Neural-network predictions for possibly hypothetical materials (not simulated directly):

1. C15H14I3N3O3 (P-1): ML-r2SCAN+rVV10 shifted to the HSE06 gap Abbe number 10.9
2. LaAl3P4O12 (Cc): ML-r2SCAN+U shifted to the HSE06 gap Abbe number 37.7
3. C$_4$H$_8$As$_3$O$_3$P (P2$_1$): ML-r2SCAN+rVV10 shifted to the HSE06 gap Abbe number 22.1
4. barium indium tantalate (I4/m): ML-r2SCAN shifted to the HSE06 gap Abbe number 39.8
5. Rb$_2$Cd$_2$TeO$_6$ (C2/m): ML-r2SCAN shifted to the HSE06 gap Abbe number 32.0
6. CdP$_2$F$_8$ (C2/m): ML-r2SCAN+rVV10 shifted to the HSE06 gap Abbe number 47.7
7. RaAg2OH8 (P42/mmc): ML-r2SCAN shifted to the HSE06 gap Abbe number 9.6
8. Cs$_2$KIrF$_6$ (Fm$\bar{3}$m): ML-r2SCAN shifted to the HSE06 gap Abbe number 78
9. Ba$_2$NiSe$_4$O$_{10}$Cl$_2$ (P$\bar{1}$): ML-r2SCAN+U shifted to the HSE06 gap Abbe number 35.6
10. MgAs$_4$H$_8$Cl$_2$ (C2/m): ML-r2SCAN+rVV10 shifted to the HSE06 gap Abbe number 14.0
11. Sn$_2$GaTaO$_6$ (P4mm): ML-r2SCAN shifted to the HSE06 gap Abbe number 14.2
12. KTlLa$_4$O$_4$Te$_3$ (Cmmm): ML-r2SCAN shifted to the HSE06 gap Abbe number 8.4
13. BaAgVO4 (P21/m): ML-r2SCAN shifted to the HSE06 gap Abbe number 26.8
14. C$_{12}$H$_{11}$CuTeN$_3$O (P$\bar{1}$): ML-r2SCAN+rVV10 shifted to the HSE06 gap Abbe number 12.9
15. BaYb$_2$Si$_3$O$_{10}$ (P2$_1$/m): ML-r2SCAN shifted to the HSE06 gap Abbe number 88
16. KNaTl$_6$F$_{12}$ (Aea2): ML-r2SCAN shifted to the HSE06 gap Abbe number 20.9
17. Rb$_6$NaGaHF$_9$ (Pm$\bar{3}$m): ML-r2SCAN shifted to the HSE06 gap Abbe number 78
18. KMg6(V3O10)(V2O7)2 (P21/m): ML-r2SCAN shifted to the HSE06 gap Abbe number 24.9
19. Ba$_2$LaYMg$_2$Ta$_2$O$_{12}$ (R$\bar{3}$): ML-r2SCAN shifted to the HSE06 gap Abbe number 38.9
20. MgF2 (Pbcn): ML-r2SCAN shifted to the HSE06 gap Abbe number 129
21. In$_3$AgP$_6$Se$_2$O$_{24}$F$_4$ (Cm): ML-r2SCAN shifted to the HSE06 gap Abbe number 49.6
22. Li$_6$Mg$_2$GeS$_6$ (R3m): ML-r2SCAN shifted to the HSE06 gap Abbe number 13.0
23. CsAtF$_2$ (R$\bar{3}$m): ML-r2SCAN shifted to the HSE06 gap Abbe number 36.1
24. ZnVSe(PSe$_4$) (C2/c): ML-r2SCAN+U shifted to the HSE06 gap Abbe number 8.7